Estimates, from a fitted model

For each compound: ML-estimated lattice constant a [nm]; ML-estimated enthalpy of formation from the elements [eV/atom]
P4/mcc C8NaO8Y 0.929 -1.24
P-421c Mo2O5F2 0.6063 -2.11
P6_3/mmc Ti1.056Fe1.839Mo0.063Cu0.042 0.4822 -0.26
Pm-3m Cu4N 0.3826 0.20
P4bm Cs2P3O8 0.915 -2.51
I4/mmm Mg2MnO4 0.731 -2.62
P4/nmm K0.95Rb0.05RhO2 0.3471 -1.30
R-3m Ti2C 0.3800 -0.75
I4/mmm Sm2Fe5Ga9 0.732 -0.38
P-62m PrZnPd 0.735 -0.69
F-43m Li2AlCo 0.5881 -0.16
P6_3/m DyCl3O12 0.876 -0.65
P-62m LaZnAu 0.705 -0.66
P-43m Mg4Ag9 0.649 -0.13
F-43m AlFeMnGa 0.5417 -0.24
P-3m1 TiSe1.96Te0.04 0.3527 -1.21
R3m InAlBi2 0.5149 -0.03
P6/mmm ScNi2Hg3 0.5919 -0.31
Fm-3m Ni2MnC0.7Ga0.3 0.815 -0.17
P6_3/mmc InFe2 0.4287 0.08
P-3m1 CsGd(WO4)2 0.6191 -2.67
Fd-3m Fe3Mo3As0.55P0.45 1.154 -0.17
R-3m Ba2SrAg2O6F2 0.5554 -2.01
P-62c LaSnO3F 0.767 -3.04
Pm-3m Nd3GaN 0.4871 -0.93
P6_3/mmc Gd0.8Zr1.2Ni7 0.5727 -0.40
Fm-3m Ba0.4Sn0.6S 0.684 -1.26
P4/mmm ZrIn5Co 0.4565 -0.27
R3 TiAs2S6 0.855 -0.56
F-43m ZnGaAgSe3 0.5599 -0.63
P6_3/mmc YbNiAs0.96N0.04 0.4272 -0.98
P4/mmm Pd5InSe0.9S0.1 0.4063 -0.39